Surrogate-model predictions

Sr(111)/Sr-terminated SrZrO3(010); estimated r2SCAN+rVV10 (remark: this method failed a lab check: a work of adhesion's change between two substrates); interfacial cleavage energy 0.68 J/m²
Pb(001) on N-ended TaN(11−21) (ε-TaN structure); estimated r2SCAN+rVV10 (remark: this method has passed no lab check, and failed one on pairs that react); interfacial cleavage energy 1.12 J/m²
Zr2Ni(101) [I4/mcm]/GaSe(0001) [P-6m2] interface; estimated r2SCAN+rVV10 (remark: this method failed a lab check: work of separation); work of separation (WoS) 1.48 J/m²
Ir(100) [Fm-3m]/BaF2(110) [Fm-3m] interface; estimated r2SCAN+rVV10 (remark: this method failed a lab check: work of separation); work of separation (WoS) 0.54 J/m²
TiSb2(101) [I4/mcm]/Ru5Si3(010) [Pbam] interface; estimated r2SCAN+rVV10; work of separation (WoS) 2.85 J/m²
Nb2Se(100) [C2/m]/TiIr3(110) [Pm-3m] interface; estimated r2SCAN+rVV10; work of separation (WoS) 3.56 J/m²
P63/mmc Ru(10-10) on I4/mcm BaTe2(100); estimated r2SCAN+rVV10 (remark: this method failed a lab check: work of separation); work of separation (WoS) 2.2 J/m²
Mo5Ge3(110) [I4/mcm]/Ag2BaSnSe4(001) [I222] interface; estimated r2SCAN+rVV10 (remark: this method failed a lab check: work of separation); work of separation (WoS) 1.83 J/m²